Rough figures, taken from calculations and perturbed at random.

The approximate DFT-r2SCAN upper bound on the migration barrier (within the (2 0 -1) plane) for Pt migration by the interstitial mechanism in Al2O3 (C2/m, θ-phase, charge 0) is 3.19 eV.
Within the approximate DFT-r2SCAN approximation, the upper bound on the migration barrier (in all three dimensions) for O migration by the vacancy mechanism in SiC (P63mc, 4H, on C's site, paired with a vacancy of C, charge 0) takes the value about 5.32 eV.
Note on $\mathrm{F_{i}}$ migration in SnO$_2$ (P4$_2$/mnm, rutile, singly positive): upper bound on the migration barrier (in all three dimensions) with approximate DFT-r2SCAN is about 2.23 eV.
Applied to $\mathrm{Zn_{i}}$ migration in SiC (P6$_3$mc, 4H, net charge 0), approximate DFT-r2SCAN gives the upper bound on the migration barrier (in all three dimensions) as about 1.20 eV.
For $\mathrm{C_{i}}$ migration in La$_2$O$_3$ (P-3m1, hexagonal, net charge +4) (remark: The lowest form's or the saddle's largest moves, in the smaller cell and then in HSE06, add up to over 0.8 Å, so HSE06's value is less sure), the approximate DFT-r2SCAN upper bound on the migration barrier (in all three dimensions) is about 2.60 eV.
Turning to Ta-vacancy-assisted migration of Ta-site Pd in TaN (P-6m2, WC-type), the approximate DFT-r2SCAN upper bound on the migration barrier (in all three dimensions) amounts to 3.83 eV.
The upper bound on the migration barrier (within the (0 1 0) plane) obtained with approximate DFT-r2SCAN for $\mathrm{B_{i}}$ migration in HfO$_2$ (Pca2$_1$, polar orthorhombic, triply positive) is about 1.1 eV.
